* TlZnBO3 (P-1): ML-r2SCAN shear elastic modulus 12.3 GPa
* ScAl2CON (#1): ML-r2SCAN hole effective mass m_p* 0.89 m₀
* SnGe2As3 (#12): ML-r2SCAN+rVV10 bulk modulus B 32.3 GPa
* Mo host with Co solute at T = 450 K: ML-r2SCAN grain boundary segregation free energy -1.08 eV
* Cd2GeSiAs4 (I-4), In on Cd's site: ML-r2SCAN+rVV10 with HSE06 band edges (remark: further charges may be stable) (+/0) CTL above the VBM 1.01 eV
* amorphous Nb0.7Ta0.3O2.5 on 4H-SiC: ML-r2SCAN with hybrid band edges (remark: a learned potential made the glass; this method failed a lab check) electron tunneling barrier -0.09 eV
* Ga0.9375Al0.0625As/Al0.1875In0.8125As heterostructure grown on InP(001): ML-HSE06 + spin-orbit coupling (remark: this method failed a lab check) valence band step from the second layer to the first layer 0.14 eV
* InGaLu2S6 (#8): ML-r2SCAN shear elastic modulus 22.0 GPa
* Th2Mn (P-3m1), (21-32) surface: ML-r2SCAN+rVV10 WF 3.31 eV
* VN (Cmcm): ML-r2SCAN mean linear CTE at 300 K 6.0 10⁻⁶/K
* SrLiScS3 (P21/m), Li vacancy: ML-r2SCAN with HSE06 band edges (remark: further charges may be stable) (0/-) CTL above the VBM 0.36 eV
* Na3SbO4 (#13): ML-r2SCAN static dielectric constant 9.2